ML estimates for materials that may not exist

According to ML-r2SCAN with hybrid band edges, a-Ba0.6Sc0.4O1.2 deposited on Si (remark: a learned potential made the glass; this method failed a lab check) has a CBO (barrier for electrons) of 1.3 eV.
According to ML-r2SCAN with hybrid band edges, amorphous Ta0.6In0.4O2.1 on GaN (remark: a learned potential made the glass; this method failed a lab check) has a CBO (barrier for electrons) of 0.7 eV.